Surrogate-model predictions

Task: estimate the surrogate HSE06 result for the Na-Lu pair (Na_Hf–Lu_Hf) in monoclinic HfO2.
Answer: complex binding energy (positive means attraction) for (Lu_Hf-Na_Hf)^{×} formed from Lu_Hf′ + Na_Hf^{•} 0.63 eV